Neural-network predictions for materials that may not exist (not calculations).

Formula	Symmetry	System	Functional	Remark	Result
TlMg₇Be₈S₁₆	P4₃	-	ML-r²SCAN	-	bulk modulus K 73 GPa
a-Si-B-Al-O (cation ratio Si:B:Al = 39:39:22)	-	-	ML-r2SCAN+rVV10	a learned potential made the glass	density 2.17 g/cm³
TaCo4Te6W	P21/m	(10-1) surface	ML-r2SCAN+rVV10	-	vacuum work function 4.66 eV
Sr3Th3Mn2Si10	R-3c	(01-12) surface	ML-RPBE	-	adsorption energy of CO calculated with the RPBE functional -1.21 eV
Gd₃Ho₄InCu₄	P3m1	-	ML-r²SCAN	-	formation energy from the elements -0.24 eV atom⁻¹
Ga₃W₈Mo₄S₂₄	P1	-	ML-r²SCAN	-	average electron effective mass 5.1 m_e
ZnCuSiO₄ (0001)	P6₃22	from the bulk band edges	ML-HSE06	-	ionisation energy 7.14 eV
germanium phosphide (101̄0)	P6̄2m	from the bulk band edges	ML-r²SCAN	-	ionisation energy 4.85 eV